Throughout this document, values are a machine-learned model's estimates of what the named functional would produce, not calculations or measurements. Some random noise has been added.

For a vacant site bordered by one Mg and two Be in substitutional positions in Si, the total binding energy (neutral cluster relative to all its separate neutral parts, positive if bound) expected from estimated HSE06 is 5.2 eV.
We consider the Ta2Si/Si(001) interface with W at an interstitial site (remark: an idealized interface), for which the estimated r2SCAN interface segregation energy (referenced to the dopant inside the semiconductor, negative if the best interface site attracts it) is -2.79 eV.
Modelling NiAs on Ge(001) with the N-on-Ge substitution at the interface (remark: an idealized interface) with estimated r2SCAN, one finds that the best-site segregation energy is about -1.9 eV.
We consider the B_i defect attached to the vacancy-dopant cluster S2V in Ge (Fd-3m) (remark: all defects neutral), for which the estimated HSE06 binding energy of the added interstitial is about 2.94 eV.
According to estimated HSE06, the sequential binding energy (energy with which the preformed neutral cluster holds one further neutral interstitial) for one Mo atom in an interstitial position bound to the Be4V complex in Ge (Fd-3m) equals 0.8 eV.
The estimated r2SCAN prediction for the segregation energy per dopant atom of the B interstitial at an interface site in the Hf2Au/SiGe(110) stack (remark: an idealized interface) is -4.2 eV.
System: the interface between Ir(001) and anti-CdI2-type Nb2C(01-11) containing a sheet density of 1.2e15 H atoms per cm² (remark: this method has passed no lab check, and failed one on pairs that react); functional: estimated r2SCAN+rVV10; work of separation (relaxed separated slabs minus the joined interface, per unit area, with the impurity on its preferred side): 3.4 J/m2.
Next is the Al3Sc(111)/HfSi(210) (FeB structure) interface after the addition of 1.9 F atoms per square nanometre (remark: not checked against measurements), where estimated r2SCAN puts the relaxed work of separation (cost per unit area of detaching the film, with the impurity on the more favourable face) at about 1.58 J/m2.
